These calculated values have been blurred a little, so none is exact

As at a N site paired with Cd in place of one Ga atom in α-GaN was studied in approximate HSE06 (remark: As_N–Cd_Ga can rearrange into a lower defect), where its binding energy of the neutral pair equals 0.57 eV. Zn on Ga's site next to Zr on Ga's site in β-Ga2O3 was studied in approximate HSE06, where its binding energy in the neutral charge state equals 4.01 eV. Within approximate HSE06, Mg on the Hf site paired with N at an O site in baddeleyite-type HfO2 (remark: the host may rearrange around N_O(+3)) is found to have a binding energy of the +1 complex of 3.09 eV. The Sc-on-Si substitution and interstitial O on neighbouring sites in 4H-SiC (space group P63mc) was studied in approximate HSE06, where its complex binding energy, Sc_Si(0) + O_i(+1) → Sc_Si–O_i(+1) equals 1.27 eV. Within approximate HSE06, a complex of C replacing a N atom and substitutional O on the N sublattice in wurtzite AlN (space group P63mc) is found to have a fixed-charge binding energy for C_N(+1) + O_N(+1) → C_N–O_N(+2) of -0.41 eV. Within approximate HSE06, O at a site normally held by As and one Be atom in place of a host Ga atom on neighbouring sites in cubic GaAs (remark: the host may rearrange around Be_Ga–O_As(-2); the host may rearrange around O_As(-1)) is found to have a binding energy with the Fermi level at the conduction band's bottom of 0.21 eV. A complex of a vacant silicon site and interstitial hydrogen in low quartz (SiO2) was studied in approximate HSE06, where its charge-neutral pair binding energy equals 4.6 eV.